SrY$_{3}$GaCo$_{6}$Si$_{3}$Ag$_{2}$ (Pnma); ML-r2SCAN meta-GGA; Drude plasma frequency 1.90 eV
a-HfSiO$_{4}$ with an Y$_{3}$Os metal gate; ML-r2SCAN meta-GGA (remark: a learned potential made the glass); work of separation W$_{sep}$ without relaxation 2.64 J m⁻²
(100) HfPdH surface (P4/nmm); ML-r2SCAN meta-GGA; work function 3.91 eV
Er4GeS2 (Cmcm), (154) surface; ML-r2SCAN meta-GGA; work function 3.17 eV
MgRe$_{2}$FeIr$_{2}$Al$_{2}$ (P$\bar{4}$m2); ML-r2SCAN meta-GGA; G 119 GPa
2L-Al$_{2}$Te$_{3}$; ML-r²SCAN+rVV10 (remark: this method failed a lab check); work of separation 0.221 J m⁻²
Cs$_{24}$Ag$_{9}$Sn$_{4}$Hg$_{3}$Te$_{8}$ (C2/m); ML-r²SCAN+rVV10; predicted bandgap energy 0.21 eV
tetragonal VNi$_{3}$ (001)/TiO$_{2}$ (100) [P4$_{2}$/mnm]; ML-r²SCAN+rVV10 with HSE06 band edges (remark: this method failed a lab check); φ$_{Bn}$ 0.48 eV
Zn$_{0.75}$Mg$_{0.25}$O/GaN grown on GaN(10$\bar{1}$0); ML-HSE06 + spin-orbit coupling (remark: this method failed a lab check); CBO (second layer relative to the first layer) 0.03 eV
tetragonal FePt (100)/cubic Na$_{2}$Se (111); ML-r²SCAN+rVV10 with HSE06 band edges (remark: this method failed a lab check); φ$_{Bn}$ 0.45 eV
cubic NdTe (100)/rhombohedral Ba$_{2}$NF (0001); ML-r²SCAN+rVV10 with HSE06 band edges (remark: this method failed a lab check; 4f levels left out); φ$_{Bn}$ 0.62 eV
Ni$_{2}$GeS$_{3}$ (Pmmm); ML-r²SCAN+rVV10; E$_{f}$ -0.34 eV per atom
CaV$_{2}$O$_{6}$ (C2/m), substitutional Rh on the Ca site; ML-HSE06 hybrid DFT (remark: further charges may be stable); (-1/0) defect level above the top of the valence band 3.80 eV
Zn2Rh3Er (P63/mmc); ML-r2SCAN meta-GGA; E$_{f}$ -0.60 eV per atom
non-crystalline Hf$_{20.7}$Al$_{17}$O$_{52.9}$N$_{9.3}$; ML-r2SCAN meta-GGA (remark: a learned potential made the glass); DC dielectric constant 15.7
Nb3MnZn2C (Fd-3m); ML-DFT (PBEsol); G 113 GPa
In (101) coating on AlF$_{3}$ (11$\bar{2}$0) (rhombohedral trifluoride structure); ML-r²SCAN+rVV10 (remark: this method failed a lab check); work of separation 0.21 J m⁻²
(10$\bar{1}$) SrP$_{2}$O$_{6}$N$_{2}$H$_{6}$ surface (P2$_{1}$/c); ML-r²SCAN+rVV10; ionization potential 6.32 eV
Al$_{6}$CdTe$_{7}$Se$_{3}$ (Fddd); ML-r²SCAN+rVV10; predicted bandgap energy 1.98 eV
amorphous Al72Ti28 oxide; ML-r²SCAN+rVV10 (remark: a learned potential made the glass); formation energy per atom (E$_{form}$) -3.25 eV per atom
Y3AlPd (Pm-3n); ML-r2SCAN meta-GGA; Drude plasma frequency 2.41 eV
CsBa$_{2}$GeO$_{4}$F (I4/mcm); ML-r2SCAN meta-GGA; electronic dielectric constant 3.23
non-crystalline BNOH (atomic ratio B:N:O:H = 20:34:16:30, 2.206 g/cc); ML-r²SCAN+rVV10 (remark: a learned potential made the glass); formation energy per atom (E$_{form}$) -1.00 eV per atom
F-43m GaAs(110) on Pm-3m BaSnO3(100); ML-r²SCAN+rVV10 with HSE06 band edges; VBO (film relative to the substrate) 2.37 eV